Estimated by a model fitted to DFT

ML-HSE06 gives the P<sub>O</sub>–Sn<sub>Hf</sub> complex in hafnia in Pca2<sub>1</sub> a binding energy (positive if they attract) (Fermi level at mid-gap) of 0.8 eV. ML-estimated HSE06 predicts that the Ge<sub>Ga</sub>–Mn<sub>Ga</sub> complex in wurtzite gallium(III) nitride has a binding energy (positive if they attract) (Fermi level at mid-gap) of 0.52 eV. ML-predicted HSE06 predicts that the O<sub>Sn</sub>–Cu<sub>i</sub> complex in tetragonal rutile stannic oxide has a binding energy (positive if they attract) (O_Sn(-1) + Cu_i(+1) → O_Sn–Cu_i(0)) of 2.85 eV. ML-HSE06 gives the C<sub>O</sub>–C<sub>i</sub> complex in beta-gallium(III) oxide in C2/m a binding energy (positive if they attract) (C_O(0) + C_i(+2) → C_O–C_i(+2)) of 1.85 eV. ML-estimated HSE06 gives the Ge<sub>Ga</sub>–N<sub>i</sub> complex in IGZO in P2/m (alloy with ordered site occupancy) a binding energy (positive if they attract) (Ge_Ga(+1) + N_i(-1) → Ge_Ga–N_i(0)) of 0.56 eV. ML-estimated HSE06 predicts that N on O's site next to interstitial Fe in Si2N2O in Cmc21 has a binding energy (positive if they attract) (N_O(-1) + Fe_i(0) → N_O–Fe_i(-1)) of 0.4 eV. ML-HSE06 predicts that the I<sub>O</sub>–Nb<sub>Mg</sub> complex in rocksalt magnesia has a binding energy (positive if they attract) (I_O(+1) + Nb_Mg(0) → I_O–Nb_Mg(+1)) of 0.67 eV. ML-predicted HSE06 predicts that Fe on Al's site next to Sn on Al's site in wurtzite AlN in P63mc has a binding energy (positive if they attract) (Fe_Al(0) + Sn_Al(+1) → Fe_Al–Sn_Al(+1)) of 0.01 eV. estimated HSE06 predicts that the N<sub>O</sub>–Na<sub>i</sub> complex in hexagonal lanthana has a binding energy (positive if they attract) (N_O(+2) + Na_i(+1) → N_O–Na_i(+3)) of -0.2 eV. estimated HSE06 gives the C<sub>Zn</sub>–F<sub>Te</sub> complex in zinc telluride in F-43m a binding energy (positive if they attract) (C_Zn(-2) + F_Te(-1) → C_Zn–F_Te(-3)) of 0.73 eV. ML-estimated HSE06 gives Li on Ti's site next to Sn on Ti's site in anatase TiO2 in I41/amd a binding energy (positive if they attract) (Li_Ti(0) + Sn_Ti(0) → Li_Ti–Sn_Ti(0)) of 0.16 eV. ML-predicted HSE06 predicts that the Mn<sub>i</sub>–Na<sub>i</sub> complex in α-aluminum oxide has a binding energy (positive if they attract) (Mn_i(-1) + Na_i(-1) → Mn_i–Na_i(-2)) of 0.64 eV. ML-estimated HSE06 predicts that a pair made of substitutional arsenic and vanadium in an interstitial position in germanium-I has a binding energy (positive if they attract) (As_Ge(+1) + vanadium_i(0) + e⁻ → As_Ge–vanadium_i(0)) of 0.44 eV. estimated HSE06 gives the Ge<sub>Cd</sub>–P<sub>Te</sub> complex in zincblende cadmium telluride in F-43m a binding energy (positive if they attract) (Ge_Cd(0) + P_Te(-1) → Ge_Cd–P_Te(-1)) of 0.35 eV. surrogate HSE06 gives the C<sub>O</sub>–Fe<sub>Zn</sub> complex in wurtzite zinc(II) oxide in P6<sub>3</sub>mc a binding energy (positive if they attract) (Fermi level at the valence band's top) of -0.78 eV. estimated HSE06 predicts that Ti on Zr's site next to interstitial Co in monoclinic ZrO2 in P21/c has a binding energy (positive if they attract) (Ti_Zr(+1) + Co_i(+3) → Ti_Zr–Co_i(+4)) of 0.16 eV.